According to ML-r2SCAN with HSE06 band edges, Ce_{Sn} in orthorhombic SnB3 [Imma] (optimal growth conditions for forming the defect) (remark: further charges may be stable) has a formation energy ΔE_f with the Fermi level at the center of the bandgap of 2.18 eV.
At the ML-r2SCAN with HSE06 band edges level, Co_{i} in monoclinic LaGa3Co2Mo3O14 [C2/m] (optimal growth conditions for forming the defect) (remark: further charges may be stable) shows a formation energy ΔE_f with the Fermi level at the center of the bandgap of 1.99 eV.
At the ML-r2SCAN with HSE06 band edges level, H_{i} in tetragonal CZGSe (Cu2ZnGeSe4) [I-42m] (optimal growth conditions for forming the defect) (remark: further charges may be stable) shows a formation energy ΔE_f with the Fermi level at the center of the bandgap of 1.66 eV.
According to ML-r2SCAN with HSE06 band edges, V_{Zr} in monoclinic Zr2RuO6 [C2] (optimal growth conditions for forming the defect) (remark: further charges may be stable) has a formation energy ΔE_f with the Fermi level at the center of the bandgap of 2.52 eV.
At the ML-r2SCAN with HSE06 band edges level, Mg on Y's site in Y6TeO12 [R-3] (in the growth that favours it most) (remark: further charges may be stable) shows a formation energy ΔE_f with the Fermi level at the center of the bandgap of 0.89 eV.
According to ML-r2SCAN with HSE06 band edges, Sn on Bi's site in Cs5BiO4 [C2/m] (in the growth that favours it most) (remark: further charges may be stable) has a formation energy ΔE_f with the Fermi level at the center of the bandgap of 0.82 eV.
At the ML-r2SCAN with HSE06 band edges level, N on O's site in SrGe4O9 [C2] (in the growth that favours it most) (remark: further charges may be stable) shows a formation energy ΔE_f with the Fermi level at the center of the bandgap of 2.69 eV.
According to an ML model of the study of a defect (r2SCAN, against HSE06's band edges), Au_{i} in monoclinic Hf3BeZn2Ga6S18 [Pc] (remark: further charges may be stable) has a defect formation energy (DFE) with E_F at the center of the band gap, under defect-favoring growth conditions of 0.96 eV.
According to ML-r2SCAN with HSE06 band edges, W_{Ta} in monoclinic scandium tantalate (ScTaO4) [P2/c] (optimal growth conditions for forming the defect) (remark: further charges may be stable) has a formation energy ΔE_f with the Fermi level at the center of the bandgap of -0.56 eV.
At the ML-r2SCAN with HSE06 band edges level, Mg on Li's site in Li3Ta4O12 [P1] (in the growth that favours it most) (remark: further charges may be stable) shows a formation energy ΔE_f with the Fermi level at the center of the bandgap of -0.65 eV.
According to ML-r2SCAN with HSE06 band edges, Se_{Al} in monoclinic aluminium selenide (Al2Se3) [Cc] (optimal growth conditions for forming the defect) (remark: further charges may be stable) has a formation energy ΔE_f with the Fermi level at the center of the bandgap of 0.81 eV.
According to ML-r2SCAN with HSE06 band edges, Mg on Sc's site in YScO2Se [P21/m] (in the growth that favours it most) (remark: further charges may be stable) has a formation energy ΔE_f with the Fermi level at the center of the bandgap of 0.09 eV.
At the ML-r2SCAN with HSE06 band edges level, V_{O} in cubic Ca2Sn3O8 [P4332] (optimal growth conditions for forming the defect) (remark: further charges may be stable) shows a formation energy ΔE_f with the Fermi level at the center of the bandgap of 0.70 eV.
At the ML-r2SCAN with HSE06 band edges level, Co on Cd's site in CdGeAsP [Cc] (in the growth that favours it most) (remark: further charges may be stable) shows a formation energy ΔE_f with the Fermi level at the center of the bandgap of 1.50 eV.
According to ML-r2SCAN+rVV10 with HSE06 band edges, In_{K} in rhombohedral KThAsSe [R3m] (optimal growth conditions for forming the defect) (remark: further charges may be stable) has a formation energy ΔE_f with the Fermi level at the center of the bandgap of 1.22 eV.
According to ML-r2SCAN with HSE06 band edges, Ge_{As} in monoclinic Cs2SnSi3As6 [C2/c] (optimal growth conditions for forming the defect) (remark: further charges may be stable) has a formation energy ΔE_f with the Fermi level at the center of the bandgap of 0.68 eV.
According to ML-r2SCAN with HSE06 band edges, Mo_{Sn} in chalcopyrite BeSnP2 (optimal growth conditions for forming the defect) (remark: further charges may be stable) has a formation energy ΔE_f with the Fermi level at the center of the bandgap of 2.41 eV.
According to ML-r2SCAN with HSE06 band edges, Ge_{Sc} in tetragonal MgScGeS4 [I-4] (optimal growth conditions for forming the defect) (remark: further charges may be stable) has a formation energy ΔE_f with the Fermi level at the center of the bandgap of 0.34 eV.
According to ML-r2SCAN with HSE06 band edges, N_{Bi} in rhombohedral Bi16Sc15MoO48 [R3] (optimal growth conditions for forming the defect) (remark: further charges may be stable) has a formation energy ΔE_f with the Fermi level at the center of the bandgap of 2.92 eV.
According to an ML model of the study of a defect (r2SCAN, against HSE06's band edges), H_{i} in hexagonal Mg2Sn3O8 [P63mc] (remark: further charges may be stable) has a defect formation energy (DFE) with E_F at the center of the band gap, under defect-favoring growth conditions of -0.55 eV.
At the ML-r2SCAN with HSE06 band edges level, O vacancy in CaCo2GeO6 [C2/m] (in the growth that favours it most) (remark: further charges may be stable) shows a formation energy ΔE_f with the Fermi level at the center of the bandgap of 2.27 eV.
According to ML-r2SCAN with HSE06 band edges, F_{O} in monoclinic Ba2ZnSi2O7 [C2/c] (optimal growth conditions for forming the defect) (remark: further charges may be stable) has a formation energy ΔE_f with the Fermi level at the center of the bandgap of 0.61 eV.
According to ML-r2SCAN with HSE06 band edges, V_{S} in rhombohedral Co2Sn3S3 [R-3] (optimal growth conditions for forming the defect) (remark: further charges may be stable) has a formation energy ΔE_f with the Fermi level at the center of the bandgap of 2.01 eV.
At the ML model of the study of a defect (r2SCAN, against HSE06's band edges) level, N_{O} in monoclinic Sr7W4O19 [C2/m] (remark: further charges may be stable) shows a defect formation energy (DFE) with E_F at the center of the band gap, under defect-favoring growth conditions of 1.66 eV.
At the ML-r2SCAN with HSE06 band edges level, Si_{Al} in rhombohedral Cs2LiAl3F12 [R-3m] (optimal growth conditions for forming the defect) (remark: further charges may be stable) shows a formation energy ΔE_f with the Fermi level at the center of the bandgap of -0.37 eV.
According to ML-r2SCAN with HSE06 band edges, Sc_{i} in triclinic ScLaO3 [P-1] (optimal growth conditions for forming the defect) (remark: further charges may be stable) has a formation energy ΔE_f with the Fermi level at the center of the bandgap of -1.09 eV.
At the ML model of the study of a defect (r2SCAN, against HSE06's band edges) level, Al_{Sn} in monoclinic Ti2Sn2SbAs3 [C2] (remark: further charges may be stable) shows a defect formation energy (DFE) with E_F at the center of the band gap, under defect-favoring growth conditions of 0.40 eV.
At the ML model of the study of a defect (r2SCAN, against HSE06's band edges) level, H_{i} in orthorhombic Be3ZnPo4 [Pmn21] (remark: further charges may be stable) shows a defect formation energy (DFE) with E_F at the center of the band gap, under defect-favoring growth conditions of 1.12 eV.
According to ML-r2SCAN+rVV10 with HSE06 band edges, Hf on Te's site in Cd8Te7Se [F-43m] (in the growth that favours it most) (remark: further charges may be stable) has a formation energy ΔE_f with the Fermi level at the center of the bandgap of 3.42 eV.
At the ML-r2SCAN+rVV10 with HSE06 band edges level, Co_{Ti} in rhombohedral titanium(IV) sulfide (TiS2) [R-3m] (optimal growth conditions for forming the defect) (remark: further charges may be stable) shows a formation energy ΔE_f with the Fermi level at the center of the bandgap of 1.06 eV.
At the ML-r2SCAN with HSE06 band edges level, Er_{Cd} in tetragonal CdZnGe2P4 [I-4] (optimal growth conditions for forming the defect) (remark: further charges may be stable) shows a formation energy ΔE_f with the Fermi level at the center of the bandgap of 2.02 eV.
According to an ML model of the study of a defect (r2SCAN+rVV10, against HSE06's band edges), C_{N} in rhombohedral Sr3GeN3 [R-3] (remark: further charges may be stable) has a defect formation energy (DFE) with E_F at the center of the band gap, under defect-favoring growth conditions of 2.49 eV.